Crystal & Symmetry & Case & Method & Remark & Result \\
\hline
rhombohedral HgAl₄P₄Se & R3m & V_Al & ML-r²SCAN with HSE06 band edges & further charges may be stable & transition level above valence band (0/-1) 0.7 eV \\
tetragonal AgHg₂AlSe₄ & I4̄2m & V_Ag⁰, silver-rich environment & ML-r²SCAN+rVV10 & - & formation energy 0.8 eV \\
P63/mmc RhTe(10-10) on Imm2 Cu2SnTe3(010) & - & - & ML-r²SCAN+rVV10 & this method failed a lab check & work of separation 0.5 J/m² \\
P₀.₅₇Ti₀.₃₃B₀.₁O₂.₂₃₅ glass & - & - & ML-r²SCAN with HSE06's shift & a learned potential made the glass; this method failed a lab check & predicted Tauc gap 4.2 eV \\
rhombohedral VPd₃Te & R3̄c & - & ML-r²SCAN & - & formation energy -0.3 eV per atom \\
CaGa2SiN4 & I-42m & - & ML-r²SCAN & - & mean electron effective mass 0.3 electron masses \\
Ag(100) deposited on NiSi₂(111) & - & - & ML-r²SCAN+rVV10 & this method failed a lab check & work of separation 2.0 J/m² \\
monoclinic AgZnInSe₃ & Cm & Si_Zn & ML-HSE06 & further charges may be stable & transition level above valence band (+1/0) 0.9 eV \\
rhombohedral Cu₃Sn₅Ir₆ & R3̄ & - & ML-r²SCAN & - & bulk modulus 179 GPa \\
La2Cu2As3O & P21/m & - & ML-r²SCAN & - & bulk modulus 86 GPa \\
Ti(101̄0)/single-layer PtS₂ junction & - & - & ML-r²SCAN+rVV10 with HSE06 band edges & this method failed a lab check & electron barrier 2.0 eV \\
a-In₀.₆Ta₀.₄O₁.₉/SiGe₃ insulator-semiconductor interface & - & - & ML-r²SCAN with hybrid band edges & a learned potential made the glass; this method failed a lab check & electron barrier 0.3 eV \\
largely disordered AgAl gate on a-ZrO₂, with 7 interfacial O atoms per nm² & - & - & ML-r²SCAN & a learned potential made the glass; this method failed a lab check & effective work function 3.8 eV \\
amorphous SiO₂/HfO₂ interface modified by an oxide layer of 50 at.% Tm and 50 at.% Yb on a cation basis & - & - & ML-r²SCAN & a learned potential made the glass; this method failed a lab check; the HfO2 is largely crystalline & threshold shift -0.27 V \\
(1 0 1) tetragonal W₈TcSi surface & P4/nmm & - & ML-PBEsol & - & surface energy 3.4 J/m² \\
tetragonal Y₁₈Ho₄Al₃Ga₂ & I4̄ & - & ML-r²SCAN & - & plasma frequency 1.1 eV \\
amorphous SiO₂/HfO₂ interface modified by an oxide layer of 75 at.% Gd and 25 at.% Ga on a cation basis & - & - & ML-r²SCAN & a learned potential made the glass; this method failed a lab check; the HfO2 is largely crystalline & threshold shift -0.35 V \\
In3Bi3Te2WO18 & P-31c & - & ML-GW (G0W0@r²SCAN) & - & predicted band gap 3.7 eV \\
Si(110) contacted by IrTe₂, with segregated S & - & - & ML-r²SCAN with HSE06 band edges & this method failed a lab check & electron barrier 0.5 eV \\
crystalline Nb3W on amorphous ZrO2 & - & - & ML-r²SCAN & a learned potential made the glass; this method failed a lab check & effective work function 3.7 eV \\
a-SiO₂/niobium oxide/a-HfO₂ heterostructure & - & - & ML-r²SCAN & a learned potential made the glass; this method failed a lab check; the HfO2 is largely crystalline & threshold shift -0.24 V \\
LaPt2Al4 & Pnma & (110) surface & ML-r²SCAN & - & work function 3.8 eV \\
orthorhombic Ca₄GaAl₃ & Pmm2 & - & ML-r²SCAN & - & formation energy -0.3 eV per atom \\
(0 1 0) orthorhombic Zr₆C₂Pt surface & Pnnm & - & ML-r²SCAN & - & surface energy 2.0 J/m² \\
(0 0 1) tetragonal Zr₂GaOP₂ surface & P4̄m2 & - & ML-r²SCAN+rVV10 & - & surface energy 0.9 J/m² \\
TaN(100)/single-layer WSe₂ junction & - & - & ML-r²SCAN+rVV10 & - & unrelaxed work of separation 1.1 J/m² \\
CsCa23Zr3TaO32 & Amm2 & - & ML-r²SCAN & - & shear modulus 60 GPa \\
rhombohedral Cu₃VTe₃Se & R3m & - & ML-r²SCAN & - & static dielectric constant 10 \\
Al₀.₄₉Nb₀.₃₃Si₀.₁₈O₁.₉₂ glass & - & - & ML-r²SCAN+rVV10 & a learned potential made the glass & density 3.5 g/cm³ \\
CuInSe₂(110) contacted by Co₂Al₉(101) & - & - & ML-r²SCAN+rVV10 with HSE06 band edges & this method failed a lab check & electron barrier -0.1 eV \\
diamond(110) contacted by ZrSi & - & - & ML-r²SCAN with HSE06 band edges & this method failed a lab check & electron barrier 4.3 eV \\
film of NiAl(110) on Li₂O(111) & - & - & ML-r²SCAN+rVV10 with HSE06 band edges & - & electron barrier 5.3 eV \\